Estimated by a model fitted to DFT

{"formula": "zinc-blende SiGe", "sg": "F-43m", "case": "As on Ge's site next to Ga on Ge's site, an ordered alloy", "xc": "surrogate HSE06 hybrid DFT", "pairing energy for As_{Ge}^{•} + Ga_{Ge}′ -> (As_{Ge}-Ga_{Ge})^{×} (> 0 is attractive) [eV]": 0.34}
{"formula": "diamond cubic Si", "case": "interstitial chromium adjacent to interstitial sodium", "xc": "ML-estimated HSE06 hybrid DFT", "pairing energy for neutral pair from neutral constituents (> 0 is attractive) [eV]": 0.3}
{"formula": "beta-Si3N4", "sg": "P63/m", "case": "La on Si's site next to interstitial vanadium (V, which isn't a vacancy)", "xc": "ML-HSE06 hybrid DFT", "pairing energy for Fermi energy at the conduction band edge (> 0 is attractive) [eV]": -0.08}
{"formula": "alpha-Al2O3", "sg": "R-3c", "case": "interstitial Fe next to interstitial K", "xc": "ML-estimated HSE06 hybrid DFT", "pairing energy for neutral pair from neutral constituents (> 0 is attractive) [eV]": 0.74}